Estimated by a model fitted to DFT

zinc-blende GaAs (F-43m), nearest-neighbour configuration of a single Nb atom replacing Ga and B on the Ga sublattice / surrogate HSE06 / neutral-state association energy: 0.07 eV